Estimated by a model fitted to DFT

surrogate r²SCAN+rVV10 predicts that a B2 VTc (110)/stannite Cu<sub>2</sub>CdSnTe<sub>4</sub> (001) junction (remark: this method failed a lab check: work of separation) has a work of separation of 2.16 J/m².

surrogate r²SCAN+rVV10 predicts that an orthorhombic ScAlN<sub>2</sub> (100) [wurtzite (11-20)]/aragonite-type LaBO<sub>3</sub> (011) junction has a work of separation of 1.65 J/m².

surrogate r²SCAN+rVV10 predicts that a monoclinic HfTe<sub>3</sub> (001)/cubic NdSe (100) junction has a work of separation of 1.1 J/m².

surrogate r²SCAN+rVV10 predicts that a hexagonal Ta<sub>5</sub>N<sub>6</sub> (0001)/orthorhombic TcP<sub>3</sub> (100) junction (remark: this method failed a lab check: work of separation) has a work of separation of 2.63 J/m².

surrogate r²SCAN+rVV10 predicts that P63/mmc TlInS2(0001) on P42/mnm ZnF2(100) has a work of separation of 0.27 J/m².

surrogate r²SCAN+rVV10 predicts that a cubic Co<sub>2</sub>MnGa (100)/fcc Au (111) junction has a work of separation of 3.28 J/m².

surrogate r²SCAN+rVV10 predicts that a hexagonal Zr (10-11)/orthorhombic Zn<sub>2</sub>SnO<sub>4</sub> (001) [spinel (100)] junction (remark: this method failed a lab check: work of separation) has a work of separation of 4.13 J/m².

surrogate r²SCAN+rVV10 gives P6/mmm YSi2(11-20) on P-6m2 NbN(10-11) a work of separation of 2.88 J/m².

surrogate r²SCAN+rVV10 predicts that a hexagonal Zr (0001)/cubic RhSi (111) junction has a work of separation of 4.8 J/m².

surrogate r²SCAN+rVV10 predicts that a hexagonal Ti<sub>2</sub>AlC (0001)/orthorhombic CaSO<sub>4</sub> (100) junction (remark: this method failed a lab check: work of separation) has a work of separation of 1.08 J/m².

surrogate r²SCAN+rVV10 gives a trigonal Zr<sub>5</sub>Te<sub>6</sub> (11-20)/rock-salt LiI (110) junction (remark: this method failed a lab check: work of separation) a work of separation of 0.43 J/m².

surrogate r²SCAN+rVV10 predicts that a fcc Pt (111)/L12 Ni<sub>3</sub>Si (111) junction has a work of separation of 4.31 J/m².

surrogate r²SCAN+rVV10 predicts that a cubic CoGa (110)/fluorite-type NiSi<sub>2</sub> (111) junction has a work of separation of 2.57 J/m².

surrogate r²SCAN+rVV10 predicts that a cubic ZrRu (100)/tetragonal Hf<sub>2</sub>Si (001) junction has a work of separation of 5.75 J/m².

surrogate r²SCAN+rVV10 predicts that a tetragonal Co<sub>2</sub>B (101)/orthorhombic CaNb<sub>2</sub>O<sub>4</sub> (011) junction (remark: this method failed a lab check: work of separation) has a work of separation of 2.67 J/m².

surrogate r²SCAN+rVV10 gives Fm-3m ScSb(100) on Cmcm HfGe2(001) a work of separation of 1.26 J/m².

surrogate r²SCAN+rVV10 predicts that Fm-3m PbSe(100) on I-42d CuInTe2(001) has a work of separation of 0.3 J/m².

surrogate r²SCAN+rVV10 gives a cubic ScPt<sub>3</sub> (100)/trigonal CaI<sub>2</sub> (0001) junction (remark: this method failed a lab check: work of separation) a work of separation of 0.55 J/m².

surrogate r²SCAN+rVV10 gives a hexagonal Be (0001)/orthorhombic LaInO<sub>3</sub> (001) junction (remark: this method failed a lab check: work of separation) a work of separation of 2.13 J/m².

surrogate r²SCAN+rVV10 gives a trigonal SrSb<sub>2</sub>O<sub>6</sub> (10-11)/cubic HfO<sub>2</sub> (110) junction a work of separation of 2.01 J/m².

surrogate r²SCAN+rVV10 gives an orthorhombic InGaN<sub>2</sub> (010) [wurtzite (10-10)]/orthorhombic TaVO<sub>5</sub> (100) junction a work of separation of 0.65 J/m².

surrogate r²SCAN+rVV10 predicts that a cubic K<sub>2</sub>Pt (111)/rhombohedral TlSbTe<sub>2</sub> (0001) junction has a work of separation of 0.57 J/m².

surrogate r²SCAN+rVV10 predicts that a tetragonal W<sub>5</sub>Si<sub>3</sub> (100)/orthorhombic BaCl<sub>2</sub> (100) junction (remark: this method failed a lab check: work of separation) has a work of separation of 0.78 J/m².

surrogate r²SCAN+rVV10 predicts that a C15 HfMo<sub>2</sub> (100)/emplectite BiCuS<sub>2</sub> (001) junction (remark: this method failed a lab check: work of separation) has a work of separation of 3.58 J/m².